Machine-learning estimates, not calculations

## Pnma Nb2C(100) on Pm-3m HfIr3(100)
ML-r²SCAN+rVV10 results
work of separation W_sep: 4.7 J/m^2

## BeO (11−20)/Ca (111) interface
ML-r²SCAN+rVV10 results
remark: this method failed a lab check: a work of adhesion's change between two substrates
work of separation W_sep: 0.6 J/m^2

## Pt3Ge (211)/Rh (111)
ML-r²SCAN+rVV10 results
work of separation W_sep: 3.8 J/m^2

## Fd-3m MgSc2S4(100) on P213 OsSi(100)
ML-r²SCAN+rVV10 results
work of separation W_sep: 1.5 J/m^2

## Cmcm HfSi2(010) on P-3c1 Mg4Ta2O9(0001)
ML-r²SCAN+rVV10 results
remark: this method failed a lab check: work of separation
work of separation W_sep: 1 J/m^2

## HfRu (110)/Ti3AlN (100)
ML-r²SCAN+rVV10 results
work of separation W_sep: 3.6 J/m^2

## rutile-structured TiO2 (100)/Cu3Au (111) interface
ML-r²SCAN+rVV10 results
remark: this method failed a lab check: a work of adhesion's change between two substrates
work of separation W_sep: 0.8 J/m^2

## YbSi2 (10-11)/CdBr2 (0001) [4H polytype]
ML-r²SCAN+rVV10 results
remark: this method failed a lab check: work of separation
work of separation W_sep: 0.4 J/m^2

## Fm-3m Cu(100) on Pbca ZnSb(010)
ML-r²SCAN+rVV10 results
remark: this method failed a lab check: work of separation
work of separation W_sep: 1.8 J/m^2

## C54-structured TiSi2 (010)/Al (001) interface
ML-r²SCAN+rVV10 results
remark: this method has passed no lab check, and failed one on pairs that react
work of separation W_sep: 2.6 J/m^2

## TiC (100)/Cu2GeTe3 (010)
ML-r²SCAN+rVV10 results
work of separation W_sep: 1 J/m^2

## GaAs (110)/Na3AgO2 (110)
ML-r²SCAN+rVV10 results
work of separation W_sep: 0.9 J/m^2

## ZrTe (10-10)/AlInP2 (100) [zincblende (110)]
ML-r²SCAN+rVV10 results
remark: this method failed a lab check: work of separation
work of separation W_sep: 0.6 J/m^2

## Pm-3m NdCd(110) on P63/m LaBr3(11-20)
ML-r²SCAN+rVV10 results
remark: this method failed a lab check: work of separation
work of separation W_sep: 0.6 J/m^2

## Ag3Sn (100)/Ti6Ge5 (110)
ML-r²SCAN+rVV10 results
work of separation W_sep: 2.1 J/m^2

## Pd3S (111)/CaTe (100)
ML-r²SCAN+rVV10 results
remark: this method failed a lab check: work of separation
work of separation W_sep: 1.4 J/m^2

## SrRuO3 (010)/Hf5Al3N (10-10)
ML-r²SCAN+rVV10 results
work of separation W_sep: 4.2 J/m^2

## FeRh (100)/Ga2Te5 (121)
ML-r²SCAN+rVV10 results
remark: this method failed a lab check: work of separation
work of separation W_sep: 2.4 J/m^2

## Fm-3m Pt(111) on Im-3m Li(110)
ML-r²SCAN+rVV10 results
work of separation W_sep: 3.5 J/m^2

## P63/mmc WB2(0001) on Fm-3m TbAs(100)
ML-r²SCAN+rVV10 results
work of separation W_sep: 2.9 J/m^2

## RuO2 (101)/Ag2GeO3 (010)
ML-r²SCAN+rVV10 results
remark: this method failed a lab check: work of separation
work of separation W_sep: 1.7 J/m^2

## Pm-3m ZrRu(100) on I-42m Cu2ZnGeS4(001)
ML-r²SCAN+rVV10 results
remark: this method failed a lab check: work of separation
work of separation W_sep: 3 J/m^2

## Ti (0001)/Ca (111)
ML-r²SCAN+rVV10 results
work of separation W_sep: 2.1 J/m^2

## Ta2B (101)/NbTe4 (111)
ML-r²SCAN+rVV10 results
work of separation W_sep: 2.8 J/m^2

## P-6m2 InSe(0001) on Pm-3m TlBr(110)
ML-r²SCAN+rVV10 results
work of separation W_sep: 0.3 J/m^2

## R-3m MoB2(10-14) on Pnma BaCu2S2(001)
ML-r²SCAN+rVV10 results
remark: this method failed a lab check: work of separation
work of separation W_sep: 2.5 J/m^2

## P21/m TaS3(10-2) on P63/m Nb3Se4(10-10)
ML-r²SCAN+rVV10 results
work of separation W_sep: 1.1 J/m^2

## O-terminated PdCoO2 (0001)/Hf (0001) interface
ML-r²SCAN+rVV10 results
remark: this method has passed no lab check, and failed one on pairs that react
work of separation W_sep: 6.1 J/m^2

## Fe2B (001)/Mo3Al2C (100)
ML-r²SCAN+rVV10 results
work of separation W_sep: 4.5 J/m^2

## K (100)/Hf5Te4 (110)
ML-r²SCAN+rVV10 results
work of separation W_sep: 0.4 J/m^2

## Co(0001) on Si3N4(0001) (α-silicon nitride structure)
ML-r²SCAN+rVV10 results
remark: this method failed its lab check
work of separation W_sep: 2.7 J/m^2

## RbTmS2 (10-14)/VS4 (11-1)
ML-r²SCAN+rVV10 results
work of separation W_sep: 0.4 J/m^2